Surrogate-model predictions for materials that may not exist:

Co2Ni3As2 (cobalt nickel arsenide) [Ibam, #72] / ML-HSE06 / predicted E_gap: 0.00 eV
Ir-Au compound IrAu [C2/m, #12], (001) facet / ML-r2SCAN / adsorption energy E_ads of C at the r2SCAN level: 4.32 eV
LiB3O5 [P21] / ML-r2SCAN / directionally averaged lattice thermal conductivity κ_l at 300 K for a monoisotopic composition (Peierls–Boltzmann equation, r2SCAN): 5.6 W m-1 K-1
Al1 Ga2 Ni2 Pd6 S1 [P4/mmm, #123] / ML-r2SCAN / predicted E_gap: 0.00 eV
Ge1 O6 Sr1 Te1 [P312, #149], Pr_Sr, at the allowed chemical potentials that minimize its formation energy / ML-r²SCAN with HSE06 band edges (remark: further charges may be stable) / ΔH_f (E_F = E_VBM + E_g/2): -0.42 eV
Fr3GaF6 (francium gallium fluoride) [Fm-3m, #225] / ML-r2SCAN / electron effective mass: 0.39 m0
amorphous Si95Sc5 oxide / ML-r2SCAN (remark: a learned potential made the glass) / predicted E_g including tail states: 5.10 eV
TaSe (tantalum selenide) [P1, #1] / ML-r²SCAN+rVV10 / rigidity modulus: 58 GPa